Machine-learning estimates, not calculations

compound	symmetry	case	theory	remark	result
beta-Ga₂O₃	-	Mo_Ga-V_O	ML-HSE	-	binding energy (positive if they attract) (between neutral defects) 0.4 eV
tetragonal ZrO₂	P4₂/nmc, tetragonal	vacancy-assisted diffusion of substitutional cadmium on zirconium sites, charge state -6	ML-estimated r²SCAN	-	migration barrier 2.69 eV
ordered Hf₀.₅Zr₀.₅O₂	Pc, monoclinic	Ti_Zr-Naᵢ, chemically ordered alloy	ML-HSE	-	binding energy (positive if they attract) (Fermi level at the host's own trapped hole's level) 0.19 eV
m-HfO₂	-	Niᵢ-Oᵢ	surrogate HSE	-	binding energy (positive if they attract) (Ni_i(+2) + O_i(0) → Ni_i–O_i(+2)) 0.33 eV
cassiterite (SnO₂)	-	As_O-Naᵢ	surrogate HSE	-	binding energy (positive if they attract) (Fermi level at the conduction band's bottom) 0.69 eV
C	Fd-3m	Cl on C's site next to S on C's site	ML-predicted HSE	shallow levels aren't counted	transition level below conduction band (+2/+1) 3.78 eV
α-Al₂O₃	-	Fe_Al-Zr_Al	surrogate HSE	-	binding energy (positive if they attract) (Fe_Al(-1) + Zr_Al(-1) → Fe_Al–Zr_Al(-2)) 0.97 eV
Si	-	Ag_Si-P_Si	ML-estimated HSE	shallow levels aren't counted	transition level above valence band (+1/0) 0.31 eV